Estimates, from a fitted model

# ML-estimated energy gap [electron volts]; ML-estimated thermal conductivity λ [W/(m K)]
In1.92Sc0.08VO5 | 1.80 2.86
Gd4OsBr4 | 0.68 1.05
Ba4Si3Sb2PtO15 | 2.86 1.90
Ni6In32S21 | 0.93 5.7
CsLaZnSe3 | 2.82 0.80
NdNi3Mn4O12 | 1.36 3.61
Rb4Na3Ti4O21 | 3.54 1.29
KNb3O12Si2 | 3.77 2.58
BaCu2Se1.95S0.05 | 1.68 0.59
Sr2Ge2(SeO5)3 | 4.65 3.02
ISb5Se5 | 1.08 0.63
Dy2WS6 | 1.62 2.00
K3LiOs2O9 | 0.85 1.62
LiCd0.95Zn0.05P [F-43m] | 1.37 4.33
TlSmSe2 | 1.48 1.04
Hf0.8Mn0.2NF | 2.70 3.59
Cu0.13Zn0.87SeO3 | 3.24 2.08
H3GaB4O9 | 5.41 3.23
Cs0.96Rb0.04IO2F2 | 4.54 0.51
Cs3TaSe4 | 2.82 0.64
AsPd3S4Br | 1.63 2.54
AlGaHgTe4 | 1.51 1.03
LiCrSe2 | 0.94 1.75
Mg6P7 | 1.58 3.04
Bi2Te1.7S0.3O | 0.35 0.63
Co2Te3O5.6S2.4 | 2.54 2.21
K2TcCl6 | 2.17 1.00
BaFe2Sb1.6As0.4 [I4/mmm] | 0.15 1.83
SrNd2ZnS5 | 2.51 1.08
K7InW8O27 | 3.37 1.52
Cs2LiHoF6 | 10.27 1.07
Sm3B(SeO)3 | 2.00 1.86